Estimated by a model fitted to DFT

crystal & space group & system & theory & energy barrier for diffusion (excluding formation) [eV] \\
\hline
BN & F-43m & Co interstitial with charge +2, zinc-blende & surrogate HSE06 & 1.72 \\